Estimates for ideal, clean interfaces

a cubic ZrIr<sub>3</sub> (111)/cubic Yb (111) junction was studied in estimated r2SCAN+rVV10, where its work of interfacial separation equals 3.2 J/m^2.

Within estimated r2SCAN+rVV10, a cubic Ti<sub>3</sub>AlC (100)/hexagonal YSi<sub>2</sub> (11-20) junction is found to have a work of interfacial separation of 2.8 J/m^2.

a hexagonal LaGa<sub>2</sub> (10-12)/rhombohedral Ni<sub>3</sub>Se<sub>2</sub> (10-11) junction was studied in estimated r2SCAN+rVV10, where its work of interfacial separation equals 2.4 J/m^2.

Fm-3m Ir(111) on Cmcm Nb2B3(010) was studied in estimated r2SCAN+rVV10, where its work of interfacial separation equals 5.4 J/m^2.

Ca (001)/TiSi (210) was studied in estimated r2SCAN+rVV10 (remark: this method has passed no lab check, and failed one on pairs that react), where its work of separation (WoS) equals 1.8 J/m^2.

a cubic ScPt (110)/tetragonal MgF<sub>2</sub> (101) junction was studied in estimated r2SCAN+rVV10 (remark: this method failed a lab check: work of separation), where its work of interfacial separation equals 1.3 J/m^2.

P6/mmm AlB2(10-11) on Pm-3m HoHg(111) was studied in estimated r2SCAN+rVV10, where its work of interfacial separation equals 2.4 J/m^2.

a cubic HfW<sub>2</sub> (110)/orthorhombic TiB (101) junction was studied in estimated r2SCAN+rVV10, where its work of interfacial separation equals 5.1 J/m^2.

Cd(0001) on ZrO2(001) (tetragonal zirconia structure) was studied in estimated r2SCAN+rVV10 (remark: this method failed a lab check: a work of adhesion's change between two substrates), where its work of separation (WoS) equals 0.5 J/m^2.

Within estimated r2SCAN+rVV10, Pm-3m ThRh3(111) on P63/mmc InGaO3(0001) (remark: this method failed a lab check: work of separation) is found to have a work of interfacial separation of 2.5 J/m^2.

Within estimated r2SCAN+rVV10, a hexagonal Re (0001)/cubic BeTe (111)A junction (remark: this method failed a lab check: work of separation) is found to have a work of interfacial separation of 2 J/m^2.

Pt(111) on TaN(10−10) (tungsten carbide structure) was studied in estimated r2SCAN+rVV10 (remark: this method has passed no lab check, and failed one on pairs that react), where its work of separation (WoS) equals 2.3 J/m^2.